These calculated values have been blurred a little, so none is exact.

Checked the approximate HSE06 dopant energy at the interface relative to that in bulk Si0.5Ge0.5 for Te substituting for Ge or Si at the Si0.5Ge0.5/Si(110) heterointerface (areal density 1.19 × 10¹⁴ cm⁻²) (remark: the alloy is an ordered stand-in) and got 0.04 eV.
Note on P migration by the interstitial mechanism in SiGe (F-43m, ordered zinc-blende, charge -1): migration barrier for 3D diffusion with approximate r²SCAN is about 0.50 eV.
Property: ideal work of separation (W_sep); system: Pm-3m NbRh3(111) on P63/mmc MoTe2(0001) (remark: this method failed a lab check: work of separation); approximate r²SCAN+rVV10 value: about 1.59 J m-2.
For the migration barrier for 3D diffusion for Mg_i migration in zinc blende BAs (doubly positive), the approximate r²SCAN value is about 2.3 eV.
If you need the migration barrier for 3D diffusion for He_i migration in fluorite-type CaF2 (net charge 0), approximate r²SCAN gives about 1.4 eV.
Result for MoO3(100) deposited on CdZnTe2(100) [zincblende (110)], approximate r²SCAN+rVV10 level, ideal work of separation (W_sep): 0.5 J m-2.
With approximate HSE06, the (0/−1) CTL below the CBM for a vacant B site in hexagonal BN (remark: v_B can rearrange into a lower defect) is about 3.8 eV.
The approximate r²SCAN+rVV10 with HSE06 band edges prediction for the conduction-band edge of GaSe above that of Sb2Te3 of a GaSe/Sb2Te3 van der Waals heterostructure is 1.0 eV.
The predicted conduction-band edge of PdS2 above that of PtSeTe for a PdS2/PtSeTe van der Waals heterostructure, using approximate r²SCAN+rVV10 with HSE06 band edges, is -0.14 eV.
With the approximate HSE06 + spin-orbit coupling functional, the segregation energy with respect to a bulk site for B for Si in plane 1 (site 1, with 1 Ti, 1 Ge and 3 Si as neighbours) at a contact of amorphous Ti0.50(Si,Ge)0.50 on Si0.5Ge0.5, sample 18 works out to about -1.1 eV.
For a pair made of substitutional Li on the Mg site and substitutional B on the Mg site in MgO, approximate HSE06 gives the binding energy of the complex (positive = bound) for neutral pair from neutral constituents as about 6.61 eV.
Approximate HSE06 puts the (+4/+3) CTL above the VBM for a pair made of Si on the Hf site and substitutional N on the O site in zircon-type HfSiO4 (remark: N_O–Si_Hf(+4) may not be converged) at 0.27 eV.
Next is substitutional N on the O site in tetragonal HfSiO4 (#141) (remark: N_O(+5) may not be converged; the host may rearrange around N_O(+5)), where approximate HSE06 puts the (+5/+2) CTL above the VBM at about 0.93 eV.
In approximate HSE06, the binding energy of the complex (positive = bound) for F_O⁰ + Ti_Zr⁻¹ → (F_O-Ti_Zr)⁻¹ associated with a pair made of substitutional Ti on the Zr site and substitutional F on the O site in baddeleyite (ZrO2) is 0.4 eV.
Property: binding energy of the complex (positive = bound) for neutral pair from neutral constituents; system: a pair made of a H interstitial defect and substitutional N on the O site in theta-Al2O3 (#12); approximate HSE06 value: 5.2 eV.
Note that the approximate r²SCAN migration barrier for 3D diffusion for La_i migration in ZnTe (triply positive) (remark: The r2SCAN search in the smaller supercell gave a path whose top lies 0.3 eV above this path's highest saddle in that same cell) is about 0.13 eV.
For an In0.1875Al0.8125Sb/AlSb heterostructure, (001) orientation, at the in-plane lattice constant of GaSb, the conduction-band edge of AlSb above that of In0.1875Al0.8125Sb at the approximate HSE06 + spin-orbit coupling level of theory is 0.17 eV.
